crystal & space group & theory & ε(0) \\
\hline
SmIn(AsO3)2 & C2/c & ML-r²SCAN & 10.9 \\